Estimates, from a fitted model

Table. ML-estimated forbidden gap [electronvolts].
Rb2Mo2Se2O11, 3.29
Sr4OBr5.7I0.3, 5.73
TaCu2AgS4, 2.71
ZrCoSb0.51P0.49, 0.89
Tm4GaAsS9, 2.20
Ga2Sn0.85Si0.15GeS6, 2.29
Sr0.75Ca0.25O, 5.67
NdSCl, 2.90
KZn2BBr1.9I0.1O3, 5.91
SrMo6O8, 0.74
CuGa0.48In0.52S2, 1.89
HfTlS2, 1.37
Cs3Bi2F9, 4.78
As2Ca2S5, 2.24
Zn4Cr3Se8Cl, 1.29
Zn0.9Mn0.2Ga1.8Ti0.1O4, 3.85
Tb4Se3O4, 1.82
SrLi4(InO3)2, 4.27
Ge0.1Sn0.9Se, 0.84
Sr2.2Ba0.8SeS2 (P63mc, hexagonal), 3.60
Ta3Cl8, 1.24
SSnO3, 4.22
Ba4V2(Se2O7)3, 2.89
La3RhO7, 0.89
Cd3I2Br2Cl2, 3.86
Pt0.97S1.6Se0.4, 0.86
ErBTe3, 0.92
Tl2Ag3Sb3S7, 1.89
AgHg2InS3Se, 1.03
TlInTe2O6 (Pnma, orthorhombic), 3.54
TlHCl, 3.66
Ti2Cu2P2S11, 1.26